ML-DFT (r2SCAN) gives CsNp(PO₄)₂ in I4mm (evaluated at temperature T = 300 K) a median τ of heat-carrying phonons of 5 ps. ML-DFT (r2SCAN) gives Zr3W(PO4)6 in R3 (at 300 K) a median τ of heat-carrying phonons of 1.1 ps. ML-DFT (r2SCAN) predicts that BaSr₇Cr₈O₃₂ in P1 (evaluated at temperature T = 300 K) has a median τ of heat-carrying phonons of 3.5 ps. ML-DFT (r2SCAN) predicts that Sc₂TeN₄ in Cmcm (evaluated at temperature T = 300 K) has a median τ of heat-carrying phonons of 7 ps. ML-DFT (r2SCAN) predicts that Sc₂Ag₂SeS₃ in Cm (evaluated at temperature T = 300 K) has a median τ of heat-carrying phonons of 5 ps. ML-DFT (r2SCAN) gives BaNi₂(BO₃)₂ in P2₁2₁2₁ (evaluated at temperature T = 300 K) a median τ of heat-carrying phonons of 5 ps. ML-DFT (r2SCAN) gives La₄O₄S₃ in Amm2 (evaluated at temperature T = 300 K) a median τ of heat-carrying phonons of 14 ps. ML-r2SCAN+U predicts that V₂Ni₃Sn₈O₁₉ in P6₃/mmc (evaluated at temperature T = 300 K) has a median τ of heat-carrying phonons of 19 ps. ML-DFT (r2SCAN) gives CaSiTeO₆ in P312 (evaluated at temperature T = 300 K) a median τ of heat-carrying phonons of 11 ps. ML-r2SCAN+rVV10 predicts that CuTlSeO in I2₁2₁2₁ (evaluated at temperature T = 300 K) has a median τ of heat-carrying phonons of 11 ps. ML-DFT (r2SCAN) predicts that Ca4CuGeO6 in C222 (at 300 K) has a median τ of heat-carrying phonons of 2.9 ps. ML-r2SCAN+U predicts that K2NiPd2O6 in C2/m (at 300 K) has a median τ of heat-carrying phonons of 10 ps.